ML estimates for real and hypothetical materials:

Calculations on the (001) facet of orthorhombic Al2Ni intermetallic (Pnma, orthorhombic) with ML-r²SCAN yield a specific surface energy of 1.58 J/m2.

With ML-r²SCAN, we obtain for the (114) facet of tetragonal ordered Mg0.5Hg0.5Te (P-4m2, tetragonal) an ionisation energy of 5.64 eV.

With ML-r2SCAN with HSE06 band edges, we obtain for Rh3Se8 on a 6H-SiC (000-1) substrate (remark: this method failed a lab check) a φBn of 1.54 eV.

With ML-r2SCAN+rVV10 with HSE06 band edges, we obtain for the ZrTe2–monolayer MoSi2N4 interface (remark: this method failed a lab check) a φBn of 1.37 eV.

Calculations on the (100) facet of monoclinic Li3Mg8Ag intermetallic (C2/m, monoclinic) with ML-r²SCAN yield a specific surface energy of 0.74 J/m2.

With ML-r2SCAN+rVV10, we obtain for orthorhombic K5AuO2I2 (Pbam, orthorhombic) a K0 of 24.8 GPa.

Calculations on orthorhombic LaMgPdGa2 intermetallic (Imm2, orthorhombic) with ML-r²SCAN yield an ωp of 4.47 eV.

With ML-r²SCAN, we obtain for Ni with Ir in solid solution (450 K) a free energy change per solute atom on segregation from the bulk to grain boundaries of -0.22 eV.

Calculations on Y2Au on GaSb(110) with ML-r2SCAN with HSE06 band edges (remark: this method failed a lab check) yield a φBn of 0.21 eV.

With ML-r²SCAN, we obtain for YCu4Au8 (I4/mmm) a K0 of 140 GPa.

Calculations on orthorhombic C4H6BF4AgO2 (P2_12_12_1, orthorhombic) with ML-r2SCAN+rVV10 yield an electron effective mass m* of 3.3 m₀.

Calculations on Mo3Si (111) on a BaF2 (111) substrate with ML-r2SCAN+rVV10 (remark: this method failed a lab check) yield an interfacial work of separation of 1.04 J/m2.

With ML-r2SCAN with HSE06's shift, we obtain for Al0.52Si0.48O0.61N0.75 glass (remark: a learned potential made the glass; this method failed a lab check) an estimated Tauc band gap of 4.86 eV.

With ML-HSE06+SOC, we obtain for the Si1−xGex (x = 0.84375)/Al0.0625Ga0.9375As0.5P0.5 heterojunction on Ge(001) (remark: this method failed a lab check) a conduction band offset Ec(second layer) − Ec(first layer) of 0.14 eV.

Calculations on orthorhombic Y4Pt3Zr intermetallic (Pmm2, orthorhombic) with ML-r²SCAN yield an ωp of 2.91 eV.

With ML-r2SCAN with HSE06 band edges, we obtain for F on S's site in IrSbS (Pbca) (in the growth that favours it most) (remark: further charges may be stable) an E_form (EF at midgap) of 1.73 eV.

With ML-r2SCANh, we obtain for tetragonal Cd3Ge2O7 (I4/mmm, tetragonal) a total (electronic + ionic) dielectric constant of 22.0.

Calculations on the Cu (100)–monolayer ZrS3 interface with ML-r2SCAN+rVV10 yield an unrelaxed interfacial cleavage energy of 2.07 J/m2.

Calculations on orthorhombic TiNb6Ga intermetallic (Amm2, orthorhombic) with ML-r²SCAN yield a shear elastic modulus of 41.7 GPa.

Calculations on tetragonal silver indium tin telluride (AgInSnTe4) (I-4, tetragonal) with ML-HSE yield an electronic dielectric constant of 9.6.

With ML-r²SCAN, we obtain for trigonal aluminum titanium nitride (AlTiN2) (P-3m1, trigonal) a formation enthalpy of -1.54 eV per atom.

With ML-r2SCAN with HSE06 band edges, we obtain for a Zn self-interstitial in tetragonal ZnSiP2 (P-4m2, tetragonal) (at the allowed chemical potentials that minimize its formation energy) (remark: further charges may be stable) an E_form (EF at midgap) of 2.61 eV.

With ML-r²SCAN, we obtain for tetragonal Zr2SiSb3 (P-4m2, tetragonal) a formation enthalpy of -0.63 eV per atom.

With ML-r2SCAN, quasi-harmonic to first order, we obtain for tetragonal lithium chromium titanium oxide (LiCrTiO4) (P4_322, tetragonal) a direction-averaged linear expansion coefficient αL(300 K) computed with the r2SCAN functional of 8.0 10⁻⁶/K.

With ML-r²SCAN, we obtain for orthorhombic lanthanum neodymium germanide (La2Nd6Ge) (Pbam, orthorhombic) a shear elastic modulus of 19.3 GPa.

Calculations on amorphous Nb82Ca18 oxynitride with 40% N with ML-r²SCAN (remark: a learned potential made the glass) yield a low-frequency dielectric constant of 27.7.

With ML-r2SCAN with HSE06 band edges, we obtain for S-site As in cubic magnesium sulfide (MgS) (F-43m, cubic) (remark: further charges may be stable) a transition level ε(0/-) measured from the VBM of 2.22 eV.

Calculations on orthorhombic barium cadmium zinc antimonide (BaCdZnSb2) (Pnma, orthorhombic) with ML-HSE06+D3 yield a formation enthalpy of -0.63 eV per atom.

Calculations on the (20-1) facet of monoclinic KFe(SeO4)2 (C2/m, monoclinic) (from the bulk band edges) with ML-HSE yield an ionisation energy of 9.41 eV.

Calculations on tetragonal Sc5Ir4Ga intermetallic (P4/mmm, tetragonal) with ML-r²SCAN yield an estimated energy band gap of 0.00 eV.

Calculations on As-site Ge in monoclinic titanium iridium bismuth arsenide (Ti2Ir2BiAs) (Pm, monoclinic) with ML-r2SCAN with HSE06 band edges (remark: further charges may be stable) yield a transition level ε(0/-) measured from the VBM of 0.00 eV.

Calculations on Al34.8Si7.5B1.8O28N28 glass with ML-r2SCAN with HSE06's shift (remark: a learned potential made the glass; this method failed a lab check) yield an estimated Tauc band gap of 4.58 eV.